Output of a DFT surrogate:

ML-DFT-r2SCAN predicts that trigonal Cr7RhTa [P312] has an orientation-averaged linear expansion coefficient α(300 K) of 10 ppm/°C.
ML-r²SCAN+rVV10 gives monoclinic GeH4Sr4 [C2/m] an electron effective mass m* of 0.6 m_e.
ML-r²SCAN with HSE06 band edges gives C on N's site in Li6NBr3 [Ibca] (in the growth that favours it most) (remark: further charges may be stable) a defect formation energy with EF halfway between the VBM and CBM of 2.3 eV.
an ML model of a learned potential predicts that amorphous Si79Sc21 oxynitride with 30% N has a density ρ of 2.8 g/cm³.